Compound, Space group, Theory, Remark, Result
Tl(0001)/ZrS₂ monolayer contact, -, ML-r2SCAN+rVV10, -, rigid work of separation 0.6 J m-2
amorphous Hf50Ni50 oxide, -, ML-r²SCAN, a learned potential made the glass, static k value 17
VAgMg₂, Pm, ML-r²SCAN, -, estimated VBM–CBM gap 0.0 eV
Ce₂N₂Se, P3̄m1, ML-HSE, -, electronic contribution to the dielectric constant 10